Estimates, from a fitted model

# ML-estimated formation energy [eV/atom]; ML-estimated Young's modulus [GPa]; ML-estimated thermal conductivity [W m⁻¹ K⁻¹]; ML-estimated rigidity [GPa]; ML-estimated average atomic volume [Å³]
BaYb2O4: -3.55, 150, 2.78, 59, 15.02
Sc3BrO4: -3.60, 150, 6.2, 55, 14.63
F3 Ge1 Rb1: -2.59, 22, 1.15, 8.9, 19.55
Ir2 Sm5: -0.60, 56, 1.85, 20.3, 26.9
Cd1 O19 Ru3 Se4: -0.92, 66, 2.51, 25.7, 13.81
YbNa2: 0.02, 10, 37.1, 4.47, 40.3
La1 Sb1 Se2 Te3: -0.84, 47, 7.7, 18.8, 30.4
Al3 Br12 Ru1: -1.15, 14, 0.80, 5.3, 31.7